AsLi₄O₆P (space group P2₁/m, no. 11) was studied in ML-r2SCAN+U shifted to the HSE06 gap, where its ideal solar cell efficiency for a 0.5 μm thick absorber with direct absorption only equals 0.1 %. CaCe₂Rb₂S₆ (space group C2/m, no. 12) was studied in ML-r2SCAN+rVV10 shifted to the HSE06 gap, where its ideal solar cell efficiency for a 0.5 μm thick absorber with direct absorption only equals 8.3 %. Within ML-r2SCAN shifted to the HSE06 gap, TlMgMnO6 (space group P-1) is found to have an ideal solar cell efficiency for a 0.5 μm thick absorber with direct absorption only of 20.4 %. Within ML-r2SCAN+rVV10 shifted to the HSE06 gap, Cs4SnS4 (space group Cc) is found to have an ideal solar cell efficiency for a 0.5 μm thick absorber with direct absorption only of 0.5 %. AlBa₂NaO₁₃Te₂W (space group P4/mmm, no. 123) was studied in ML-r2SCAN shifted to the HSE06 gap, where its ideal solar cell efficiency for a 0.5 μm thick absorber with direct absorption only equals 0.0 %. NaNiO₄Pt (space group Imma, no. 74) was studied in ML-r2SCAN+U shifted to the HSE06 gap, where its ideal solar cell efficiency for a 0.5 μm thick absorber with direct absorption only equals 17.6 %. Within ML-r2SCAN shifted to the HSE06 gap, Ce₃Cs₉S₂₁SiU₆ (space group P1̄, no. 2) is found to have an ideal solar cell efficiency for a 0.5 μm thick absorber with direct absorption only of 28.4 %. N₄Na₂NiZr (space group P2/m, no. 10) was studied in ML-r2SCAN shifted to the HSE06 gap, where its ideal solar cell efficiency for a 0.5 μm thick absorber with direct absorption only equals 23.1 %. Within ML-r2SCAN shifted to the HSE06 gap, BO₆PdTa (space group P2₁/c, no. 14) is found to have an ideal solar cell efficiency for a 0.5 μm thick absorber with direct absorption only of 13.2 %. Within ML-r2SCAN+rVV10 shifted to the HSE06 gap, AuBr₄Li (space group P1̄, no. 2) is found to have an ideal solar cell efficiency for a 0.5 μm thick absorber with direct absorption only of 20.2 %. Within ML-r2SCAN shifted to the HSE06 gap, CdS₅Sr₂Zr (space group P1̄, no. 2) is found to have an ideal solar cell efficiency for a 0.5 μm thick absorber with direct absorption only of 13.1 %. Be7SiN6 (space group R-3m) was studied in ML-r2SCAN shifted to the HSE06 gap, where its ideal solar cell efficiency for a 0.5 μm thick absorber with direct absorption only equals 0.0 %.